Estimated by a model fitted to DFT

HfSiO4 [I41/amd], Ge on Si's site next to N on O's site
functional: estimated HSE06
binding energy E_b (Fermi energy at mid-gap, isolated defects minus complex): 0.34 eV

baddeleyite-type HfO2, substitutional P on the Hf site adjacent to substitutional F on the O site
functional: estimated HSE06
remark: shallow levels aren't counted
charge-state transition level (2+/0) under the CBM: 1.82 eV

monoclinic ZrO2, substitutional C on the Zr site adjacent to substitutional C on the Zr site
functional: ML-estimated HSE06
binding energy E_b (C_Zr[0] + C_Zr[0] → (C_Zr–C_Zr)[0], isolated defects minus complex): 1.35 eV

tungstenite (WS2) [P6_3/mmc, #194], substitutional Si on the W site adjacent to substitutional Be on the W site
functional: ML-HSE06
remark: shallow levels aren't counted
charge-state transition level (2-/3-) referenced to the VBM: 1.3 eV